Estimates for ideal, clean interfaces

- P-3m1 Ge2Sb2Te5(0001) on Fm-3m MgO(100): ML-r²SCAN+rVV10 work of separation 0.28 J/m²
- L12 VIr3(111) grown on hexagonal C(0001): ML-r²SCAN+rVV10 work of separation 0.48 J/m²
- Sr(111) on CaTiO3(100) (orthorhombic perovskite structure): ML-r²SCAN+rVV10 (remark: this method failed a lab check: a work of adhesion's change between two substrates) work of separation 1.17 J/m²
- cubic LuRh2(100) grown on hexagonal MnAs(10-10): ML-r²SCAN+rVV10 work of separation 2.7 J/m²
- L12 CuAu3(100) grown on orthorhombic IrGe(011): ML-r²SCAN+rVV10 work of separation 2.57 J/m²
- CuAu(101) on IrO2(110) (rutile structure): ML-r²SCAN+rVV10 (remark: this method has passed no lab check, and failed one on pairs that react) work of separation 1.93 J/m²
- orthorhombic ScGe2(010) grown on monoclinic Pd7Se2(001): ML-r²SCAN+rVV10 work of separation 3.28 J/m²
- marcasite-type NiSb2(110) grown on α-Ti3AlC2(0001): ML-r²SCAN+rVV10 work of separation 3.69 J/m²
- rock salt-type VN(110) covered by Hf(0001): ML-r²SCAN+rVV10 (remark: this method has passed no lab check, and failed one on pairs that react) work of separation 4.9 J/m²
- anti-ThCr2Si2-type Gd2BiO2(103) grown on cubic RbF(100): ML-r²SCAN+rVV10 (remark: this method failed a lab check: work of separation) work of separation 0.61 J/m²
- hexagonal Hf(10-11) grown on rhombohedral BaTiO3(11-20): ML-r²SCAN+rVV10 (remark: this method failed a lab check: work of separation) work of separation 2.72 J/m²
- cubic LuS(100) grown on rhombohedral RbLaS2(10-11): ML-r²SCAN+rVV10 (remark: this method failed a lab check: work of separation) work of separation 0.44 J/m²